1. Zn₂Ca₃Na₂P₄ (C2/m, monoclinic): ML-r2SCAN+rVV10 estimated electronic band gap 1.05 eV
2. junction between YGa₀.₇₅Lu₀.₂₅O₃ and BaZrO₃, (001) orientation, at the in-plane lattice constant of SrTiO₃: an ML model of a dielectric-dependent hybrid + spin-orbit coupling (remark: this method failed a lab check) conduction band offset of BaZrO₃ with respect to YGa₀.₇₅Lu₀.₂₅O₃ -1.39 eV
3. Au₁₀Pt₂La (Fmmm, orthorhombic): ML-DFT (r2SCAN) estimated electronic band gap 0.00 eV
4. BeSnP2 (I-42d), (110) surface: an ML model of the study of adsorption in HSE06 (starting from r2SCAN's structures) energy of adsorption of CO from the Heyd–Scuseria–Ernzerhof (HSE06) functional -0.65 eV
5. Mg₂SrN₂ (P3̄m1, trigonal), magnesium–strontium anti-site defect pair, charge: 0: ML-DFT (r2SCAN) site-exchange energy for two neighboring atoms 2.77 eV
6. zirconium (Zr) (P6₃/mmc, hexagonal), dilute Si impurity: ML-DFT (r2SCAN) solution energy E_sol (elemental solute reference) -0.98 eV
7. amorphous B₀.₆Ga₀.₄O₁.₀₉N₀.₂₇/SiGe gate stack: ML-r2SCAN with hybrid band edges (remark: a learned potential made the glass; this method failed a lab check) conduction band offset of B₀.₆Ga₀.₄O₁.₀₉N₀.₂₇ with respect to SiGe 1.83 eV
8. melt-quenched amorphous Si–Y–O–N (30 at.% Si, 8.9 at.% Y, 36.7 at.% O and 24.4 at.% N): an ML model of a learned potential density (d) 3.32 g/cm^3
9. (101̄4)-oriented Mo₇Hf₂Se₂₆ surface (R3̄m, rhombohedral): ML-DFT (r2SCAN) IP 5.16 eV
10. YFeBC (P4/nmm), (111) surface: an ML model of the study of adsorption in HSE06+D4 (starting from r2SCAN+rVV10's structures) adsorption energy of sulfur from HSE06 with the D4 dispersion correction -2.60 eV
11. junction between InGaAs (In fraction 0.375) and AlAs, (001) orientation, at the in-plane lattice constant of InP: ML-HSE06 + spin-orbit coupling (remark: this method failed a lab check) valence band offset of In₀.₃₇₅Ga₀.₆₂₅As with respect to AlAs 0.44 eV
12. a-SiO₂/a-HfO₂ (oxide layer: 50% Ac + 50% Pa): ML-DFT (r2SCAN) (remark: a learned potential made the glass; this method failed a lab check; the HfO2 is largely crystalline) ΔV_T -0.351 V
13. BeMnSi (Pnma, orthorhombic): ML-DFT (r2SCAN) compression modulus 118 GPa
14. V(110) (Im3̄m) with an Al(100) (Fm3̄m) overlayer: ML-r2SCAN+rVV10 (remark: this method failed a lab check) work of separation 4.04 J m-2
15. Sr5Ba3Mn7TiO24 (Cm): ML-r2SCAN+U enthalpy of formation -2.64 eV/atom
16. CaHf on an amorphous Al₂O₃ substrate, with 2 O/nm² at the interface: ML-DFT (r2SCAN) (remark: a learned potential made the glass; this method failed a lab check) effective work function 3.25 eV
17. (121)-oriented Pt₃Au₂Y₅Sb₂ surface (Immm, orthorhombic): ML-DFT (r2SCAN) r2SCAN E_ad(CH₃) 0.25 eV
18. (111)-oriented Al₆ZnZr surface (P4/mmm, tetragonal): ML-DFT (r2SCAN) WF 4.17 eV
19. CdMgSe2 (Cm), Se on Cd's site, in the growth that favours it most: ML-r2SCAN+rVV10 with HSE06 band edges (remark: further charges may be stable) formation energy with the Fermi level at midgap 1.73 eV
20. In₂Ca₂O₅ (Ima2, orthorhombic): ML-DFT (r2SCAN) estimated electronic band gap 1.63 eV
21. Sc (Fm-3m), dilute Ge solute: ML-DFT (r2SCAN) solution energy E_sol (elemental solute reference) -1.65 eV
22. amorphous Hf₀.₅Mg₀.₅O₁.₀₉N₀.₂₇/GaN gate stack: ML-r2SCAN with hybrid band edges (remark: a learned potential made the glass; this method failed a lab check) conduction band offset of Hf₀.₅Mg₀.₅O₁.₀₉N₀.₂₇ with respect to GaN 1.30 eV
23. GaInMnO₄ (Cmcm, orthorhombic), Si at the Ga position (Si_Ga): ML-hybrid DFT (HSE06) (remark: further charges may be stable) (+1/0) charge transition level above the VBM 1.99 eV
24. W5As3 (P63/mcm), (0001) surface: ML-DFT (r2SCAN) specific surface energy 0.90 J m-2
25. Bi₂Hf (P4/nmm, tetragonal): ML-DFT (r2SCAN) enthalpy of formation -0.09 eV/atom
26. melt-quenched amorphous Ta–Ba–Si–O (21.7 at.% Ta, 5.4 at.% Ba, 4.4 at.% Si and 68.5 at.% O): ML-r2SCAN+rVV10 (remark: a learned potential made the glass) mass per unit volume 6.62 g/cm^3
27. Ge₂TeSeS₆ (Cm, monoclinic): ML-r2SCAN+rVV10 (remark: without LO-TO splitting) highest phonon wavenumber at q = 0 (without LO–TO splitting) 428 cm^-1
28. V₂Bi₂₄O₄₁ (P222, orthorhombic): ML-DFT (r2SCAN) enthalpy of formation -1.43 eV/atom
29. ZrPd₃/Si(111): ML-DFT (r2SCAN) specific interface energy γ_i 0.63 J m-2
30. (210)-oriented Sm₂GeO₅ surface (Pnma, orthorhombic), from the bulk band edges: ML-DFT (r2SCAN) (remark: 4f levels left out) IP 6.53 eV
31. Im-3m Na(110) on P-3m1 Mg3Sb2(10-11): ML-r2SCAN+rVV10 (remark: this method failed a lab check) work of separation 0.62 J m-2
32. Al₄Ba₃O₉ (R3m, rhombohedral): ML-r2SCAN0 electronic dielectric constant 2.76